Neural-network predictions for real and hypothetical materials (not first-principles results)

crystal & space group & theory & reflectivity below the band gap \\
\hline
K₈Sn₄BiAs₇S₂₄ & P3̄, trigonal & ML-r2SCAN and r2SCAN+rVV10 & 0.16 \\
V(PO₄)(OH) & P1̄, triclinic & ML-r2SCAN+U and HSE06 & 0.10 \\
Sr₂P₂Se₆ & P2₁/c, monoclinic & ML-DFT-HSE06 & 0.16 \\
KLiMnO₂ & C2/m, monoclinic & ML-r2SCAN+U and HSE06 & 0.08 \\